Estimates for ideal, clean interfaces

According to ML-r²SCAN+rVV10, Pnma SrZrO3(101) on Cmcm Sr3Sn2O7(100) has a work of separation of 2.71 J/m². At the ML-r²SCAN+rVV10 level, the AgYTe2(001)/barium hexafluorosilicate (10-10) interface shows a work of separation of 0.55 J/m². According to ML-r²SCAN+rVV10, CuPd(110)/molybdenum disilicide (001) (molybdenum disilicide structure) (remark: this method has passed no lab check, and failed one on pairs that react) has a work of separation of 4.01 J/m². According to ML-r²SCAN+rVV10, Pm-3m LaPb3(111) on R-3m RbLuO2(0001) (remark: this method failed a lab check: work of separation) has a work of separation of 0.43 J/m². According to ML-r²SCAN+rVV10, cerium(111)/TiSi-terminated pentatitanium trisilicide (10−11) (Mn5Si3 structure) (remark: this method has passed no lab check, and failed one on pairs that react) has a work of separation of 2.83 J/m². According to ML-r²SCAN+rVV10, the hexagonal copper aluminum oxide (10-10)/cubic lead titanate (100) interface has a work of separation of 0.99 J/m². According to ML-r²SCAN+rVV10, the boron phosphide (100)/aluminum carbide (0001) interface has a work of separation of 2.03 J/m². At the ML-r²SCAN+rVV10 level, I41/amd TiO2(101) on P2/c YTaO4(001) shows a work of separation of 1.29 J/m².